Machine-learning estimates, not calculations

{"formula": "P63/mmc MnBi(10-10) on Fm-3m ThSe(100)", "xc": "ML-r2SCAN+rVV10", "work of interfacial separation [J/m2]": 1.13}
{"formula": "P4/mbm Nb3Si2(100) on I4/mmm Y2BiO2(101)", "xc": "ML-r2SCAN+rVV10", "work of interfacial separation [J/m2]": 1.96}
{"formula": "hexagonal Sc5Ge3(0001)/tetragonal Sn(101)", "xc": "ML-r2SCAN+rVV10", "work of interfacial separation [J/m2]": 2.2}
{"formula": "hexagonal YCuO2(10-10)/rhombohedral CuInO2(01-12)", "xc": "ML-r2SCAN+rVV10", "work of interfacial separation [J/m2]": 0.97}
{"formula": "tetragonal Sn(110)/rhombohedral MgPdF6(0001)", "xc": "ML-r2SCAN+rVV10", "remark": "this method failed a lab check: work of separation", "work of interfacial separation [J/m2]": 2.97}
{"formula": "Mo2N(001)–Mg(0001) interface", "xc": "ML-r2SCAN+rVV10", "remark": "this method has passed no lab check, and failed one on pairs that react", "work of separation (WoS) [J/m2]": 2.43}
{"formula": "orthorhombic NiGe(101)/hexagonal Zr5Ge3(0001)", "xc": "ML-r2SCAN+rVV10", "work of interfacial separation [J/m2]": 3.56}
{"formula": "cubic TiRu(110)/bcc W(100)", "xc": "ML-r2SCAN+rVV10", "work of interfacial separation [J/m2]": 5.24}
{"formula": "P6/mmm TiB2(10-11) on Cmcm NbB(111)", "xc": "ML-r2SCAN+rVV10", "work of interfacial separation [J/m2]": 5.13}
{"formula": "tetragonal Zr3Te(100)/tetragonal Cu2HgGeS4(001)", "xc": "ML-r2SCAN+rVV10", "remark": "this method failed a lab check: work of separation", "work of interfacial separation [J/m2]": 2.67}
{"formula": "tetragonal BaNb4O6(001)/cubic HfN(100)", "xc": "ML-r2SCAN+rVV10", "work of interfacial separation [J/m2]": 1.94}
{"formula": "D022 NbGa3(001)/tetragonal PbTiO3(210)", "xc": "ML-r2SCAN+rVV10", "remark": "this method failed a lab check: work of separation", "work of interfacial separation [J/m2]": 1.61}